Surrogate-model predictions

- hexagonal ZnS(10-10) grown on BiCuS2(001): ML-r2SCAN+rVV10 work of separation W_sep 0.59 J/m^2
- ScAl3(110) grown on CuGaSe2(110): ML-r2SCAN+rVV10 (remark: this method failed a lab check: work of separation) work of separation W_sep 1.74 J/m^2
- TiGa3(101) grown on Sr4As2O(001): ML-r2SCAN+rVV10 (remark: this method failed a lab check: work of separation) work of separation W_sep 1.18 J/m^2
- Nb2AlC(0001) grown on NbAs(101): ML-r2SCAN+rVV10 work of separation W_sep 4.16 J/m^2
- I4/mcm Hf2Ge(112) on I4/mmm Ba4As2O(101): ML-r2SCAN+rVV10 (remark: this method failed a lab check: work of separation) work of separation W_sep 1.37 J/m^2
- WC(10-10) grown on Ti5Te4(110): ML-r2SCAN+rVV10 work of separation W_sep 1.78 J/m^2
- InGaO3(10-12) grown on YNiBi(100): ML-r2SCAN+rVV10 work of separation W_sep 2.19 J/m^2
- Ta(110) grown on Zr3O(0001): ML-r2SCAN+rVV10 work of separation W_sep 4.6 J/m^2
- Ta3AlC2(0001) grown on WB2(0001): ML-r2SCAN+rVV10 work of separation W_sep 6.85 J/m^2
- Fm-3m CsH(110) on I4mm BaSrTi2O6(100) [perovskite (110)]: ML-r2SCAN+rVV10 work of separation W_sep 0.89 J/m^2
- TmTl(110) grown on ScTaO4(110): ML-r2SCAN+rVV10 (remark: this method failed a lab check: work of separation) work of separation W_sep 1.8 J/m^2
- Ni2In3(01-11) grown on MoSi2(101): ML-r2SCAN+rVV10 work of separation W_sep 2.23 J/m^2
- Fm-3m Ir(110) on Fm-3m Pd(111): ML-r2SCAN+rVV10 work of separation W_sep 4.44 J/m^2
- ZnFe2O4(100) grown on SiSe2(110): ML-r2SCAN+rVV10 work of separation W_sep 0.37 J/m^2
- I41md NbP(001) on R-3m KBiS2(11-20): ML-r2SCAN+rVV10 (remark: this method failed a lab check: work of separation) work of separation W_sep 1.85 J/m^2
- HfMo2(100) grown on VTc(110): ML-r2SCAN+rVV10 work of separation W_sep 4.81 J/m^2
- LuPd(110) grown on Lu2Ti2O7(110): ML-r2SCAN+rVV10 (remark: this method failed a lab check: work of separation) work of separation W_sep 1.93 J/m^2
- NbTe4(110) grown on SnTe(100): ML-r2SCAN+rVV10 (remark: this method failed a lab check: work of separation) work of separation W_sep 0.31 J/m^2
- film of K(110) on YAlO3(010): ML-r2SCAN+rVV10 (remark: this method failed a lab check: a work of adhesion's change between two substrates) work of separation W_sep 1.48 J/m^2
- CaMgC2O6(10-11) grown on Rb2Se(111): ML-r2SCAN+rVV10 work of separation W_sep 0.55 J/m^2
- SmRh(111) grown on Tm2O2S(0001): ML-r2SCAN+rVV10 (remark: this method failed a lab check: work of separation) work of separation W_sep 1.95 J/m^2
- Ir3Si4(100) grown on Pb(100): ML-r2SCAN+rVV10 work of separation W_sep 1.71 J/m^2
- Im-3m Ta(110) on R-3c Al2O3(01-12): ML-r2SCAN+rVV10 (remark: this method failed a lab check: work of separation) work of separation W_sep 2.04 J/m^2
- Ti2AlN(0001) grown on HgIn(01-12): ML-r2SCAN+rVV10 work of separation W_sep 3.18 J/m^2